Calculated results with some random noise added

compound	symmetry	system	method	remark	result
InGaAs2	-	Cr in interstitial configuration with charge +1, ordered zinc-blende, unpaired electrons: 5	approximate r2SCAN	-	activation energy for migration (within the (0 0 1) plane) 0.52 eV
zinc-blende InP	F-43m	1NN complex of P at a site normally held by In with a single In vacancy	approximate HSE06	P_In–v_In can rearrange into a lower defect; v_In can rearrange into a lower defect	fixed-charge binding energy for P_In(+2) + v_In(-2) → P_In–v_In(0) 1.42 eV
HfZrO4	Pc	substitutional La on the Hf site and the H_i defect on neighbouring sites, an ordered alloy	approximate HSE06	-	equilibrium binding energy at the conduction band's bottom 0.3 eV
Si2N2O	Cmc21	V_O-V_O complex	approximate HSE06	v_O–v_O(+4) may not be converged	binding energy of the pair in charge state +4 -1.53 eV
GeO2	P42/mnm	cobalt migration by the interstitial mechanism, rutile, charge +3	approximate HSE06	At the highest saddle the closed shell isn't the lowest electronic state; If the spin changes on the way, to 4 unpaired electrons, the barrier in r2SCAN in the smaller cell could be as low as 1.75 eV; If the spin changes on the way, to 2 unpaired electrons, the barrier in r2SCAN could be as low as 1.59 eV; If the spin changes on the way, to 2 unpaired electrons, the barrier in HSE06 could be as low as 1.46 eV	diffusion barrier (along [1 -1 0]) 2.56 eV
quartz (SiO2)	P3221	S on O's site next to a vacancy of Si	approximate HSE06	S_O(+2) may not be converged; the host may rearrange around S_O(+2)	binding energy when E_F lies at the valence band's top 12.94 eV
silicon	-	extra Cr atom between lattice sites with Zn occupying one Si site as its nearest neighbour	approximate HSE06	-	position of the 0/-1 level above the VBM 0.56 eV
2H-AlN	-	B_Al-Mg_Al pair	approximate HSE06	-	E(0/-1) − E_VBM 1.32 eV